# Output of a DFT surrogate for possibly hypothetical materials

With ML-r²SCAN, we obtain for AgF12Na3Zn4 (space group #194) (300 K) an isotopically pure lattice thermal conductivity of 1.56 W/(m K).

With ML-r²SCAN, we obtain for Na6O4Sr (space group #52) (300 K) an isotopically pure lattice thermal conductivity of 2.15 W/(m K).

Calculations on GeO5RuSr (space group #15) (300 K) with ML-r²SCAN yield an isotopically pure lattice thermal conductivity of 5.8 W/(m K).

Calculations on P2O5 (space group P41212) (at 300 K) with ML-r²SCAN yield an isotopically pure lattice thermal conductivity of 7.0 W/(m K).

Calculations on C7H4AgNO2S2 (space group #14) (temperature: 300) with ML-r²SCAN yield a mean lattice thermal conductivity with one isotope of each element at 300 K by the Boltzmann equation in r2SCAN of 0.84 W/(m K).

Calculations on BeLi2O2 (space group #156) (300 K) with ML-r²SCAN yield an isotopically pure lattice thermal conductivity of 21.0 W/(m K).

With ML-r²SCAN, we obtain for Ga2GeN4Zn (space group #148) (temperature: 300) a mean lattice thermal conductivity with one isotope of each element at 300 K by the Boltzmann equation in r2SCAN of 66 W/(m K).

Calculations on Cr3Ho5NbO17 (space group #1) (300 K) with ML-r2SCAN+U yield an isotopically pure lattice thermal conductivity of 3.8 W/(m K).